A fitted model's guesses:

crystal	space group	case	theory	remark	result
Rh2O3(II)-type gallium sesquioxide	-	fluorine interstitial (F_i), in the growth environment that most promotes this defect	ML-r2SCAN with HSE06 band edges	further charges may be stable	defect formation energy E^f for a mid-gap Fermi level 4.49 eV
a-(SiO2)0.932(Al2O3)0.047(BaO)0.021	-	-	ML-r2SCAN with HSE06's shift	a learned potential made the glass; this method failed a lab check	estimated Tauc band gap 7.31 eV
1L-ZrSe2 in contact with HfN(100)	-	-	ML-r2SCAN+rVV10	-	unrelaxed work of separation W_sep 1.79 J m⁻²
Pd13Zn3	Amm2, #38	neutral vacancy on the zinc sublattice (V_Zn), in the zinc-rich limit	ML-r2SCAN	-	E_form 2.44 eV
InGaAs (In fraction 0.75)/InGaAs (In fraction 0.875) heterostructure, coherently strained to (001)-oriented InP	-	-	ML-HSE06 + spin-orbit coupling	this method failed a lab check	hole barrier from In0.75Ga0.25As into In0.875Ga0.125As -0.04 eV
Mg2Li3SbO6	Pca21, #29	-	ML-HSE06	-	estimated band gap Eg 5.43 eV
NiRb2H5(111) surface	P4/mmm, #123	-	ML-r2SCAN	-	ionization energy 2.85 eV
Al2GaN3	Cmc21, #36	phosphorus dopant on a nitrogen site (P_N)	an ML model of the study of a defect (r2SCAN+rVV10, against HSE06's band edges)	further charges may be stable	defect formation energy at mid-gap under the most favorable growth conditions 3.09 eV